Estimated by a model fitted to DFT

Crystal, Method, Remark, Work of separation W_sep [J m⁻²]
NiSi(001) (Pnma)/Ga2O3(0001) (R-3c) junction, ML-r²SCAN+rVV10, this method failed a lab check: work of separation, 1.8
ZrSi2(010) (Cmcm)/GdNbO4(010) (C2/c) junction, ML-r²SCAN+rVV10, this method failed a lab check: work of separation, 2
Ti5Si3(10-11) (P63/mcm)/Ta2C(01-11) (P-3m1) junction, ML-r²SCAN+rVV10, -, 3.8
LaRh2(110) (Fd-3m)/Mg2Sn(110) (Fm-3m) junction, ML-r²SCAN+rVV10, this method failed a lab check: work of separation, 2.4
Zr2Se(100) (Pnnm)/CuCl(100) (F-43m) junction, ML-r²SCAN+rVV10, this method failed a lab check: work of separation, 1.3
R-3m PtCoO2(0001) on Fm-3m PrH2(110), ML-r²SCAN+rVV10, -, 4.2
ScB2(10-11) (P6/mmm)/InN(10-10) (P63mc) junction, ML-r²SCAN+rVV10, this method failed a lab check: work of separation, 2.4
Ti(10-10) (P63/mmc)/BaSi2O5(100) (Pnma) junction, ML-r²SCAN+rVV10, this method failed a lab check: work of separation, 1.1
YB4(100) (P4/mbm)/CaAgP(10-10) (P-62m) junction, ML-r²SCAN+rVV10, this method failed a lab check: work of separation, 3.3
NiAl(110) (Pm-3m)/Ag(111) (Fm-3m) junction, ML-r²SCAN+rVV10, -, 2.4
LiGa(110) (Fd-3m)/Zr(0001) (P63/mmc) junction, ML-r²SCAN+rVV10, -, 2.5
P6/mmm HfB2(10-11) on P-3m1 Ta2C(0001), ML-r²SCAN+rVV10, -, 4.8
ZrGe(010) (Pnma)/MoGe2(101) (Pnma) junction, ML-r²SCAN+rVV10, -, 2.9
Nb5B6(010) (Cmmm)/MgPd(100) (Pm-3m) junction, ML-r²SCAN+rVV10, -, 4.9
AuSn4(001) (Ccce)/NbO(110) (Pm-3m) junction, ML-r²SCAN+rVV10, -, 1.6
NiGe(011) (Pnma)/Pd7Se4(010) (P21212) junction, ML-r²SCAN+rVV10, -, 2.4
I4/mmm In(101) on I41/amd Sn(110), ML-r²SCAN+rVV10, -, 1.1
YH2(111) (Fm-3m)/PdSb2(110) (Pa-3) junction, ML-r²SCAN+rVV10, -, 1.6
PrCd(110) (Pm-3m)/SiO2(01-11) (P3221) junction, ML-r²SCAN+rVV10, this method failed a lab check: work of separation, 1.8
Pb(001) on PbWO4(001) (scheelite structure), ML-r²SCAN+rVV10, this method failed a lab check: a work of adhesion's change between two substrates, 0.4
Dy(10-10) (P63/mmc)/RbLuS2(10-14) (R-3m) junction, ML-r²SCAN+rVV10, this method failed a lab check: work of separation, 1
Zr5Te4(110) (I4/m)/TlF3(010) (Pnma) junction, ML-r²SCAN+rVV10, this method failed a lab check: work of separation, 3.8
W(100) (Im-3m)/V3Sn(100) (Pm-3n) junction, ML-r²SCAN+rVV10, -, 5.8
WC(11-20) (P-6m2)/ZnAl2O4(111) (Fd-3m) junction, ML-r²SCAN+rVV10, this method failed a lab check: work of separation, 3.3
PdS(110) (P42/m)/GaN(110) (F-43m) junction, ML-r²SCAN+rVV10, -, 1
Ta2C(01-11) (P-3m1)/MgH2(101) (P42/mnm) junction, ML-r²SCAN+rVV10, this method failed a lab check: work of separation, 2.1
AlNbO4(20-1) (C2/m)/MgSe(100) (Fm-3m) junction, ML-r²SCAN+rVV10, -, 0.7
Sc3InN(100) (Pm-3m)/ThIr5(0001) (P6/mmm) junction, ML-r²SCAN+rVV10, -, 4.7
Tl(0001) on Ta2Si(112) (CuAl2 structure), ML-r²SCAN+rVV10, "this method has passed no lab check, and failed one on pairs that react", 1.8
As2Se3(010) (P21/c)/Te(10-10) (P3121) junction, ML-r²SCAN+rVV10, -, 0.3
Zr(0001) coating on Mg-terminated MgB2(0001), ML-r²SCAN+rVV10, "this method has passed no lab check, and failed one on pairs that react", 2.6
VB2(10-11) (P6/mmm)/Pd3Te2(010) (Cmcm) junction, ML-r²SCAN+rVV10, -, 1.9